Approximate values from a learned model for possibly hypothetical materials

- TlAgCoCl₄ (I4̄, no. 82): ML-r2SCAN+U+rVV10 electron effective mass 25 m_e
- GeSb₄S₇ (P2₁/m, no. 11): ML-r2SCAN+rVV10 electron effective mass 0.4 m_e
- C₂₈H₂₂Cd₃O₂₀As₄ (P1̄, no. 2): ML-r2SCAN+rVV10 electron effective mass 4 m_e
- Y5Sc10As6I2BrO30 (P-1): ML-r2SCAN electron effective mass 2.2 m_e
- Sr2In(OH)7 (C2/c): ML-r2SCAN electron effective mass 0.5 m_e
- V(AsO₄)F (Pnma, no. 62): ML-r2SCAN+U electron effective mass 3 m_e
- SmAgUO5 (P212121): ML-r2SCAN electron effective mass 32 m_e
- Ga₂SeO₅ (Cmcm, no. 63): ML-r2SCAN electron effective mass 0.8 m_e